Machine-learning estimates, not calculations

ML-r²SCAN+rVV10 run on Pm3̄m Ni₃Si(111)/Cmcm TiSi₂(010) interface finished: separation work = 3.8 J/m2
ML-r²SCAN+rVV10 run on P4₂/mnm TaO₂(110)/P4/nmm PaAs₂(001) interface finished: separation work = 1.2 J/m2
ML-r²SCAN+rVV10 run on I4/mmm SrGa4(101) on Im-3m Mo(100) finished: separation work = 3.6 J/m2
ML-r²SCAN+rVV10 run on Pm-3m FeCo(110) on Pbcm CaNb2O4(010) (remark: this method failed a lab check: work of separation) finished: separation work = 1.3 J/m2
ML-r²SCAN+rVV10 run on F-43m AlAs(110) on Pnma LaAsTe(001) finished: separation work = 0.6 J/m2
ML-r²SCAN+rVV10 run on TiAl(101) on top of Ga-ended Ti₂GaC(0001) (remark: this method has passed no lab check, and failed one on pairs that react) finished: ideal work of separation (W_sep) = 3.3 J/m2
ML-r²SCAN+rVV10 run on P6₃/mcm Zr₅Si₃(0001)/P6₃/mmc Tc(0001) interface finished: separation work = 4.3 J/m2
ML-r²SCAN+rVV10 run on I4̄2m Cu₂HgGeS₄(001)/Fm3̄m PbS(100) interface finished: separation work = 0.5 J/m2